Predictions of a model fitted to DFT for possibly hypothetical materials.

We ran ML-r²SCAN+rVV10 on CsHgF<sub>3</sub>(100) [Pm-3m] with a ZrO<sub>2</sub>(100) [P4<sub>2</sub>/nmc] overlayer, fit 2 (remark: this method failed a lab check) and found that its interfacial work of separation is 1.70 J/m². We ran ML-r²SCAN with HSE06 band edges on Cl on O's site in SrO in Fm-3m (remark: further charges may be stable) and found that its ε(1+/0) − E<sub>v</sub> is 4.82 eV. When GaLi<sub>3</sub>P<sub>2</sub> in Ibam is calculated with ML-GW (G0W0 from HSE06), the predicted E<sub>gap</sub> is 2.00 eV. When phosphorus incorporated on the sulfur sublattice (P<sub>S</sub>) in BaCu<sub>2</sub>GeS<sub>4</sub> in P3<sub>1</sub>21 is calculated with ML-DD-RSH-CAM (remark: further charges may be stable), the acceptor ionization energy (0/1−) is 1.44 eV.